A fitted model's guesses for known or invented materials.

With ML-r2SCAN with hybrid band edges, we obtain for the Al2Si2O7/Si heterojunction (remark: a learned potential made the glass; this method failed a lab check) an electron barrier of 2.3 eV.

Calculations on amorphous C77Ge23 oxide with ML-r2SCAN+rVV10 (remark: a learned potential made the glass) yield a density of 3.1 g/cm³.